Machine-learning estimates, not calculations

crystal & theory & remark & work of separation [J/m²] \\
\hline
hexagonal Be(0001) with a cubic V3Si(111) overlayer & ML-estimated r2SCAN+rVV10 & - & 3.6 \\
spinel Mg2GeO4(110) with an orthorhombic CaZrO3(001) overlayer & ML-estimated r2SCAN+rVV10 & - & 3 \\
half-Heusler YNiSb(110) with a C15 ZrW2(110) overlayer & ML-estimated r2SCAN+rVV10 & this method failed a lab check: work of separation & 3.2 \\
rhombohedral RbTmS2(10-14) with a tetragonal La2O2Te(103) overlayer & ML-estimated r2SCAN+rVV10 & - & 1.1 \\
orthorhombic Cu3Sn(100) with an orthorhombic Co2Si(001) overlayer & ML-estimated r2SCAN+rVV10 & - & 3 \\
perovskite NdScO3(100) with a fcc Pt(100) overlayer & ML-estimated r2SCAN+rVV10 & this method failed a lab check: work of separation & 2.1 \\
cubic ZrRu(111) with a hexagonal ScTe(10-10) overlayer & ML-estimated r2SCAN+rVV10 & - & 2.4 \\
tetragonal FePt(101) with a monoclinic TiO(001) overlayer & ML-estimated r2SCAN+rVV10 & - & 3 \\
orthorhombic RuGa2(010) with an orthorhombic GeS(100) overlayer & ML-estimated r2SCAN+rVV10 & - & 1.2 \\
monoclinic MgV2O6(001) with a tetragonal Nb3Si2(110) overlayer & ML-estimated r2SCAN+rVV10 & this method failed a lab check: work of separation & 2.7 \\
film of Sc(0001) on ZrN(001) & ML-estimated r2SCAN+rVV10 & this method has passed no lab check, and failed one on pairs that react & 2.7 \\
fcc Pd(110) with an orthorhombic Y3Ge5(001) overlayer & ML-estimated r2SCAN+rVV10 & - & 4.1 \\
L21 Co2FeAl(110) with a cubic SrMg(110) overlayer & ML-estimated r2SCAN+rVV10 & - & 2.3 \\
cubic SiGe(110) with a tetragonal CuInS2(110) overlayer & ML-estimated r2SCAN+rVV10 & - & 2 \\
Cmmm Ta5B6(010) on I4/mmm WSi2(110) & ML-estimated r2SCAN+rVV10 & - & 5.2 \\
Fd-3m LuIr2(100) on I4/mmm Ca4Sb2O(001) & ML-estimated r2SCAN+rVV10 & this method failed a lab check: work of separation & 1.8 \\
R-3m LiPb(01-12) on P63mc AlN(11-20) & ML-estimated r2SCAN+rVV10 & this method failed a lab check: work of separation & 0.9 \\
β-Mo2N(001) with a tetragonal TiAlN2(001) [rock salt (100)] overlayer & ML-estimated r2SCAN+rVV10 & - & 4.7 \\
2H-AgAlO2(10-10) with an ilmenite-type CaSnO3(01-12) overlayer & ML-estimated r2SCAN+rVV10 & - & 0.7 \\
hexagonal Zr(0001) with a tetragonal TaO2(100) overlayer & ML-estimated r2SCAN+rVV10 & - & 2.8 \\
cubic Pd3Sn(111) with a hexagonal Ta4AlC3(0001) overlayer & ML-estimated r2SCAN+rVV10 & - & 4.2 \\
TiN(001) on ZrO2-ended BaZrO3(001) (cubic perovskite structure) & ML-estimated r2SCAN+rVV10 & this method failed a lab check: a work of adhesion's change between two substrates & 1 \\
tetragonal Sr2TiO4(001) with a cubic YPd3(110) overlayer & ML-estimated r2SCAN+rVV10 & this method failed a lab check: work of separation & 1.6 \\
rhombohedral MoB2(10-14) with a fcc Pd(100) overlayer & ML-estimated r2SCAN+rVV10 & - & 4 \\
cubic GaAs(100) with an orthorhombic Sr2Si(001) overlayer & ML-estimated r2SCAN+rVV10 & - & 1.4 \\
Mg(0001) on VB(101) (CrB structure) & ML-estimated r2SCAN+rVV10 & this method has passed no lab check, and failed one on pairs that react & 2.4 \\
orthorhombic PtGe(001) with an orthorhombic YGe(111) overlayer & ML-estimated r2SCAN+rVV10 & - & 2.2 \\
cubic Cu3TaSe4(110) with a TiO2(112) [I41/amd] overlayer & ML-estimated r2SCAN+rVV10 & - & 0.4 \\
rhombohedral AgScO2(0001) with a fcc Ag(110) overlayer & ML-estimated r2SCAN+rVV10 & this method failed a lab check: work of separation & 1.7 \\
tetragonal K2PdCl4(100) with a fcc Cu(110) overlayer & ML-estimated r2SCAN+rVV10 & this method failed a lab check: work of separation & 0.7 \\
trigonal BaZnO2(10-10) with a rhombohedral YOF(0001) overlayer & ML-estimated r2SCAN+rVV10 & - & 0.9 \\
hexagonal TaS2(0001) with a tetragonal Ta5Si3(110) overlayer & ML-estimated r2SCAN+rVV10 & - & 2.4 \\